Estimates for ideal, clean interfaces

{"compound": "tetragonal YSi₂ (001)/tetragonal PbTiO₃ (100) junction", "method": "estimated r²SCAN+rVV10", "remark": "this method failed a lab check: work of separation", "work of separation [J/m²]": 1.49}
{"compound": "tetragonal Ca₄Sb₂O (001)/tetragonal Zr₃GeO₈ (101) junction", "method": "estimated r²SCAN+rVV10", "work of separation [J/m²]": 1.63}
{"compound": "tetragonal W₅Si₃ (100)/B2 VTc (100) junction", "method": "estimated r²SCAN+rVV10", "work of separation [J/m²]": 3.97}
{"compound": "fcc Ac (111)/cubic YbHg (110) junction", "method": "estimated r²SCAN+rVV10", "work of separation [J/m²]": 1.68}